Compound  Symmetry  System  Theory  Site-exchange energy for two neighboring atoms [eV]
Co3ZnC  Pm-3m  one cobalt and one zinc atom with their lattice sites swapped, charge: 0  ML-DFT-r2SCAN  1.58
BeCdSi2P4  I-4  one beryllium and one cadmium atom with their lattice sites swapped, charge: 0  ML-DFT-r2SCAN  -0.08
ScCuAg  P-62m  one copper and one silver atom with their lattice sites swapped, charge: 0  ML-DFT-r2SCAN  0.14
Hf3SiO8  C2  Hf and Si on each other's sites, charge: 0  ML-DFT-r2SCAN  1.89
Ni2HgSiS4  Pmn21  one mercury and one nickel atom with their lattice sites swapped, charge: 0  ML-DFT-r2SCAN  0.40
niobium(III) oxide  P213  one niobium and one oxygen atom with their lattice sites swapped, charge: 0  ML-DFT-r2SCAN  8.59
LaIr2Ge2  I4/mmm  Ge and Ir on each other's sites, charge: 0  ML-DFT-r2SCAN  2.81
MnC4O5N  C2/c  one carbon and one manganese atom with their lattice sites swapped, charge: 0  ML-DFT-r2SCAN  3.12
BaYSi2  Cmcm  one silicon and one barium atom with their lattice sites swapped, charge: 0  ML-DFT-r2SCAN  4.43
CuMgMn(PO4)3  R3c  one copper and one manganese atom with their lattice sites swapped, charge: 0  ML-DFT-r2SCAN  0.57
Ba2Zn2NiRh  Pnma  one nickel and one barium atom with their lattice sites swapped, charge: 0  ML-DFT-r2SCAN  3.21
Y6ZnO8  Fm-3m  one yttrium and one zinc atom with their lattice sites swapped, charge: 0  ML-DFT-r2SCAN  1.47
InGaO3  P63/mmc  Ga and In on each other's sites, charge: 0  ML-DFT-r2SCAN  0.81
GaFeO3  Fdd2  one iron and one gallium atom with their lattice sites swapped, charge: 0  ML-DFT-r2SCAN  0.55
CaLu2O4  Fd-3m  one calcium and one lutetium atom with their lattice sites swapped, charge: 0  ML-DFT-r2SCAN  0.57
TaMn2  P6/mmm  Mn and Ta on each other's sites, charge: 0  ML-DFT-r2SCAN  1.19